crystal  space group  system  method  remark  (-/0) CTL above the VBM [eV]
RbBSe3  P2_1/c  As substitutional on Se (As_Se)  ML-HSE06  further charges may be stable  0.91
La4Si2O7Se3  I4_1/amd  Mg substitutional on La (Mg_La)  ML-r2SCAN with HSE06 band edges  further charges may be stable  0.54
Cu3Er2KSe5  Cmcm  Er vacancy (V_Er)  ML-HSE06  further charges may be stable; 4f levels left out  0.09
BNbO4  C2/c  B-on-Nb antisite (B_Nb)  ML-HSE06  further charges may be stable  1.75